ordered Sc₂S₂.₅Se₀.₅ (space group C2/m, #12) was studied in ML-r²SCAN+rVV10, where its vibrational zero-point energy equals 39.7 meV per atom.
C14H14N6O (space group Cc) was studied in ML-DFT (r2SCAN), where its vibrational zero-point energy equals 209 meV per atom.
La₃BeScO₇ (space group P6₃, #173) was studied in ML-DFT (r2SCAN), where its vibrational zero-point energy equals 61.5 meV per atom.
Cu3GeO5 (space group P-421m) was studied in ML-DFT (r2SCAN), where its vibrational zero-point energy equals 65.9 meV per atom.
Ca₂Sc₄P₃O₂ (space group P4/m, #83) was studied in ML-DFT (r2SCAN), where its vibrational zero-point energy equals 47.1 meV per atom.
Within ML-r²SCAN+U, P₂CrBiO₈ (space group Cmmm, #65) is found to have a vibrational zero-point energy of 88 meV per atom.
Within ML-r²SCAN+rVV10, PbSn2Te4 (space group R-3m) is found to have a vibrational zero-point energy of 15.4 meV per atom.
LaSnSb (space group P63/mmc) was studied in ML-r²SCAN+rVV10, where its vibrational zero-point energy equals 17.9 meV per atom.
GdSeO₄Br (space group P1̄, #2) was studied in ML-DFT (r2SCAN), where its vibrational zero-point energy equals 61.1 meV per atom.
Within ML-DFT (r2SCAN), CsEu(TeO4)2 (space group C2/c) is found to have a vibrational zero-point energy of 64.1 meV per atom.
Within ML-DFT (r2SCAN), CuNb₂O₆ (copper niobate) (space group C2/c, #15) is found to have a vibrational zero-point energy of 69.3 meV per atom.
ZnPdWO₆ (space group P4̄, #81) was studied in ML-r²SCAN+U, where its vibrational zero-point energy equals 70.9 meV per atom.
Sr₃Te₄I₂ (space group C2/c, #15) was studied in ML-r²SCAN+rVV10, where its vibrational zero-point energy equals 16.3 meV per atom.
Within ML-r²SCAN+rVV10, Ba₄Ca₃PbS₈ (space group P6₃/mmc, #194) is found to have a vibrational zero-point energy of 28.2 meV per atom.
Within ML-DFT (r2SCAN), Sr₂BeSi₂O₇ (space group P4̄2₁m, #113) is found to have a vibrational zero-point energy of 87 meV per atom.
AlCr₃ThSe₈ (space group R3m, #160) was studied in ML-DFT (r2SCAN), where its vibrational zero-point energy equals 31.3 meV per atom.